A fitted model's guesses for materials that may not exist.

At the ML-DFT-r2SCAN level, the (321) surface of Ga5Al5Sb8P2 (P2) shows a specific surface energy of 0.66 J m-2.

At the ML-r²SCAN+rVV10 level, the (01-13) surface of CsKB2O4 (P-3m1) shows a specific surface energy of 0.39 J m-2.

At the ML-DFT-r2SCAN level, a (10-1)-oriented Ca2InSi surface (P2/m, No. 10) shows a specific surface energy of 0.62 J m-2.

At the ML-DFT-r2SCAN level, a (103)-oriented B3SbS2 surface (Immm, No. 71) shows a specific surface energy of 0.39 J m-2.

At the ML-r²SCAN+rVV10 level, a (001)-oriented Ir2SnSi2 surface (I4/mmm, No. 139) shows a specific surface energy of 0.99 J m-2.

At the ML-DFT-r2SCAN level, a (001)-oriented Pd5Sn2Al surface (I4/mmm, No. 139) shows a specific surface energy of 0.87 J m-2.

According to ML-DFT-r2SCAN, a (110)-oriented BaScO3 surface (Pm-3m, No. 221) has a specific surface energy of 0.83 J m-2.

According to ML-DFT-r2SCAN, a (001)-oriented Mg3Cd2O5 surface (P4/nmm, No. 129) has a specific surface energy of 0.68 J m-2.

At the ML-rev-vdW-DF2 level, a (20-1)-oriented CoPd3Se8 surface (C2/m, No. 12) shows a specific surface energy of 0.43 J m-2.

According to ML-DFT-r2SCAN, a (0001)-oriented Sr2MgNi9 surface (R3m, No. 160) has a specific surface energy of 1.06 J m-2.

According to ML-DFT-r2SCAN, a (31-3)-oriented Y7AlO12 surface (C2/c, No. 15) has a specific surface energy of 1.10 J m-2.

At the ML-r²SCAN+U level, a (021)-oriented HfTiO4 surface (P2/c, No. 13) shows a specific surface energy of 1.37 J m-2.